Estimates, from a fitted model

# ML-estimated band gap [eV]; ML-estimated characteristic Debye temperature [K]; ML-estimated static dielectric constant; ML-estimated enthalpy of formation from the elements [eV per atom]
TlFe₃Cu₃Br₁₃: 1.80, 138, 7.9, -0.70
SrErGe₄N₇: 3.34, 495, 14.8, -0.69
K₃In₂Cl₉: 4.51, 173, 7.6, -1.8
ordered FeS₀.₅Se₀.₅: 0.93, 232, 14.6, -0.45
Y₂GaN₃: 2.73, 473, 19.5, -1.4
Y₂TeH₄O₈: 4.33, 458, 11.4, -2.1
Nb2AgS4N4F8: 2.04, 198, 6.7, -1.3
Zn0.198Ca0.002In2.4Ag0.4S4: 1.91, 247, 12.9, -0.71
P₀.₄Mo₀.₆O₂: 1.87, 459, 9.6, -2.2
Li₂CuAs₂O₇: 3.15, 398, 6.9, -1.7
Al₇Ga₄Sb₈P₃: 1.44, 318, 12.9, -0.34
EuAgSnS4: 1.51, 217, 14.5, -1.0
Li₀.₇₉Ag₀.₂₁AlSe₂: 3.32, 254, 7.9, -1.2
GdAlS3: 3.01, 325, 17.7, -1.8
Lu₀.₉₉Y₀.₀₁VO₄: 3.78, 411, 10.5, -3.1
Tl3FeO4: 1.69, 174, 17.1, -1.1